However they are worded, all statements below give machine-learned estimates of the named method's results, not calculations or measurements. Some random noise has been added.

The ML-estimated r2SCAN meta-GGA result for the relaxed work of adhesion of CuAu (101) on rock salt-type NaF (001) with chlorine at a dose of 8.0e14 cm^-2 trapped beneath the film (remark: not checked against measurements) is 0.08 J m-2.
For the binding energy for neutral pair from neutral constituents (energy cost of separating the pair) for the Ni–vacancy pair in diamond (C), the ML-estimated HSE06 hybrid DFT value is 7.4 eV.
Method: ML-estimated HSE06 hybrid DFT; property: binding energy (positive if they attract) (between neutral defects); structure: the vacancy-yttrium pair (V_Si–Y_Ge) in zinc-blende Si0.5Ge0.5 (No. 216, chemically ordered alloy); value: 3.1 eV.
Density functional theory with ML-estimated r2SCAN meta-GGA puts the relaxed separation work (lower of the values for leaving the impurity on the film or on the substrate) for the Pd (001)/HfO2 (210) (polar orthorhombic hafnia type) boundary decorated with hydrogen at 3.5 atoms per nm² (remark: not checked against measurements) at 1.0 J m-2.
If ML-estimated HSE06 hybrid DFT is used for the (Pt(i)–V(In)) defect complex in CuAu-I ordered InGaAs2 (ordered alloy phase), the resulting binding energy Eb (neutral defects, energy released on pairing) is about 2.9 eV.
Turning to a defect pair of In-site Sr and a Na interstitial in zinc blende indium monophosphide, the ML-estimated HSE06 hybrid DFT binding energy of the complex (> 0 is attractive) for neutral defects amounts to 2.07 eV.
ML-estimated HSE06 hybrid DFT predicts the pair binding energy (energy released on pairing) for neutral pair from neutral constituents for a Se–Pt defect pair (Se_{N}–Pt_{i}) in wurtzite AlN to be about 1.1 eV.
Turning to interstitial silver at the junction of Er and Si (001) (remark: an idealized interface), the ML-estimated r2SCAN meta-GGA segregation energy (negative when the best interface site is more stable than a site inside the semiconductor) amounts to about -3.27 eV.
The work of separation (relaxed, with the impurity staying on whichever surface gives the lower energy) that ML-estimated r2SCAN+rVV10 assigns to Ag (111) on B-terminated aluminium diboride-type TiB2 (0001) with 1.1e15 atoms/cm² of phosphorus where the two meet (remark: this method has passed no lab check, and failed one on pairs that react) is 1.6 J m-2.
The short answer is that the ML-estimated HSE06 hybrid DFT binding energy of the complex (energy cost of separating the pair) for neutral pair from neutral constituents for a selenium substitutional adjacent to the molybdenum interstitial in Si is 0.2 eV.
